Surrogate-model predictions

{"formula": "wurtzite AlN", "sg": "P63mc", "case": "O on N's site next to Y on Al's site", "xc": "surrogate DFT-HSE06", "remark": "shallow levels aren't counted", "(0/−) defect level above the top of the valence band [eV]": 4.95}
{"formula": "α-Al2O3", "sg": "R-3c", "case": "S on O's site next to Te on O's site", "xc": "estimated DFT-HSE06", "pairing energy (S_O^{2+} + Te_O^{3+} → (S_O–Te_O)^{5+}, isolated defects minus complex) [eV]": -0.16}
{"formula": "α-quartz SiO2", "sg": "P3221", "case": "Ca on Si's site next to P on O's site", "xc": "ML-predicted DFT-HSE06", "pairing energy (Ca_Si^{+} + P_O^{2+} → (Ca_Si–P_O)^{3+}, isolated defects minus complex) [eV]": 7.57}
{"formula": "wurtzite GaN", "sg": "P63mc", "case": "Li on Ga's site next to Ti on Ga's site", "xc": "ML-estimated DFT-HSE06", "pairing energy (Fermi level at the conduction band minimum, isolated defects minus complex) [eV]": 0.92}
{"formula": "monoclinic HfO2", "sg": "P21/c, monoclinic", "case": "copper-vacancy pair (Cu_Hf–V_O)", "xc": "ML-predicted DFT-HSE06", "pairing energy (Cu_Hf^{3-} + V_O^{2+} → (Cu_Hf–V_O)^{-}, isolated defects minus complex) [eV]": 2.92}
{"formula": "4H-CSi", "sg": "P63mc, hexagonal", "case": "titanium-chlorine pair (Ti_Si–Cl_i)", "xc": "estimated DFT-HSE06", "pairing energy (Ti_Si^{-} + Cl_i^{+} → (Ti_Si–Cl_i)^{0}, isolated defects minus complex) [eV]": 1.59}
{"formula": "monoclinic O2Zr", "case": "aluminum-silicon pair (Al_Zr–Si_Zr)", "xc": "surrogate DFT-HSE06", "remark": "shallow levels aren't counted", "(+/0) defect level above the top of the valence band [eV]": 0.78}
{"formula": "CuAu-I ordered In0.5Ga0.5As", "sg": "P-4m2, tetragonal", "case": "antimony-vacancy pair (Sb_Ga–V_Ga), long-range-ordered alloy", "xc": "ML-predicted DFT-HSE06", "pairing energy (Sb_Ga^{2+} + V_Ga^{3-} → (Sb_Ga–V_Ga)^{-}, isolated defects minus complex) [eV]": 1.58}